Y4GaSiN [P3m1] / ML-r²SCAN / formation energy: -0.95 eV/atom
YTaAlPPd₂O₁₂ [P4₂nm] / ML-HSE / high-frequency relative permittivity: 5.57
SrCa₄P₈ [C2/m], temperature: 300 / ML-r²SCAN / average lattice thermal conductivity κ_L at room temperature without isotope scattering (Boltzmann transport equation, r2SCAN): 4.5 W m-1 K-1
P4̄m2 HgCdTe₂(001) [zincblende (100)]/I4/mcm TlInSe₂(110) / ML-r2SCAN+rVV10 with HSE06 band edges / barrier height for holes going from HgCdTe₂ to TlInSe₂: -0.09 eV